ML-r²SCAN+rVV10 gives KCuWSe₂S₂ [No. 127] a cohesive energy of 4.32 eV/atom.
ML-DFT-r2SCAN gives W₄V₃Cr [No. 123] a cohesive energy with spin-orbit coupling of 6.00 eV/atom.
ML-r²SCAN with spin–orbit coupling predicts that KVBaO₄ [No. 2] has a valence spin splitting coefficient α of 0.0000 eV Å.
ML-DFT-r2SCAN gives Ca₂AuZn₄Ge₃ [No. 115] a density of 6.62 g/cm³.
ML-DFT-r2SCAN predicts that CuNi(SeO₄)₂ [No. 14] (for T = 300 K) has an isochoric heat capacity of 2.53 MJ/(m³ K).
ML-r²SCAN+rVV10 gives La₂Ca₃Ge₃ [No. 193] a resistivity times mean free path of 408 ×10⁻¹⁶ Ω m².
ML-r²SCAN+rVV10 gives AgGa3P2Te2 [P-4m2] (at 300 K) a median free path (heat carriers) of 13.3 nm.
ML-DFT-r2SCAN gives Gd2O2(CN2) [C2/m] an estimated least direct gap slope with log volume of -2.11 eV.
ML-DFT-r2SCAN gives Be6In3Ag3S3N4O3 [Pnnm] a vibrational free energy (100 K) of 70.3 meV/atom.
ML-r²SCAN+rVV10 gives FeSn₂(110) on top of monoclinic ZrO₂(111̄) a shortest distance across of 2.04 Å.
ML-DFT-r2SCAN predicts that Au₅Sn₄Al [No. 123] has a Poisson ratio of 0.424.
ML-DFT-r2SCAN predicts that HoScSe₃ [No. 62] (for T = 300 K) has a lattice thermal conductivity in 100 nm grains of 1.15 W/(m K).
ML-r²SCAN+rVV10 with HSE06 band edges predicts that interstitial Se in Na2YSbSe4 [P2/m] (in the growth that favours it most) (remark: further charges may be stable) has a formation energy with Fermi level at valence band top (charge 0) of 1.45 eV.
ML-r²SCAN+U predicts that Co2(AsO4)Cl [Pmm2] has a Debye temperature of 379 K.
ML-DFT-r2SCAN gives Cu3AlB [Pm-3m] an elastic constant (C12) of 107 GPa.
ML-DFT-r2SCAN predicts that AlH2SBr3 [P21] has a r2SCAN gap without the coupling of 4.85 eV.
ML-DFT-r2SCAN gives Y₃CuIr₂Zn₂Si [No. 38] a states at Fermi level with spin-orbit coupling of 0.542 per eV per atom.
ML-r²SCAN+rVV10 predicts that AgIn₃P₂Se₂ [No. 115] (for T = 300 K) has a frequency below which heat is carried (50%) of 56.8 cm-1.
ML-r²SCAN+rVV10 gives Y₃PS₃ [No. 176] an estimated band gap with spin-orbit coupling of 0.86 eV.
ML-DFT-r2SCAN predicts that Ta₂Mn₁₂VRu₄W₃ [No. 123] has an elastic constant (C44) of 108.7 GPa.
ML-DFT-r2SCAN predicts that Hf₆AlSn₂ [No. 189] has a universal anisotropy index of 0.44.
ML-DFT-r2SCAN predicts that K₄SrU₃O₁₂ [No. 229] has a distance to the next conduction band of its spin of 0.01 eV.
ML-r²SCAN+rVV10 gives MgO(001) with a RuAl(110) overlayer (remark: this method failed a lab check) a work of adhesion (at most twice the metal's surface energy) of 0.85 J/m².
ML-DFT-HSE06 predicts that a LuAgTeS(101̄1) slab [No. 166] (from the bulk band edges) has an electron affinity of 3.45 eV.